Estimates, from a fitted model

For each compound: ML-estimated linear thermal expansion coefficient [10⁻⁶/K]; ML-estimated formation enthalpy [eV/atom]; ML-estimated total thermal conductivity [W m⁻¹ K⁻¹]; ML-estimated mean atomic volume [Å³]
Ru0.9Y0.1, 7.6, -0.04, 24.2, 14.95
Na0.99Fe0.75Ni0.25O2, 11.4, -1.76, 4.82, 10.87
CsPt2Se4, 19.4, -0.58, 1.45, 26.6
S2Te, 26.7, 0.00, 1.79, 26.2
SbSe, 18.4, -0.23, 1.03, 27.4
Ho4Ge3O12, 4.9, -3.07, 3.93, 13.48
TiAlCr2C2, 11.1, -0.45, 13.9, 11.10
Gd0.96Ce0.04, 11.9, -0.07, 6.4, 33.2
In4Ti3O12, 10.0, -2.56, 2.77, 11.30
Zr5ZnCuBi3As2, 11.3, -0.75, 7.2, 21.2